Machine-learning estimates, not calculations

- fluorite CeO2, complex of the N-on-O substitution and the F interstitial at nearest-neighbour separation: ML-HSE06 neutral-state association energy 1.55 eV
- β-Ga2O3, complex of a single Mg atom replacing Ga and substitutional Mo on the Ga site at nearest-neighbour separation: ML-estimated HSE06 binding energy (positive if they attract) (Mg_Ga(-1) + Mo_Ga(+3) → Mg_Ga–Mo_Ga(+2)) 1.25 eV
- zinc-blende GaAs, Ti substituting for Ga in the first coordination shell of substitutional Si on the Ga site: ML-HSE06 binding energy (positive if they attract) (Fermi level at the conduction band's bottom) 0 eV
- La2O3, vacancy-assisted P on O sites (with V_O) in charge state +1, hexagonal: estimated r2SCAN energy barrier for diffusion (excluding formation) 1.47 eV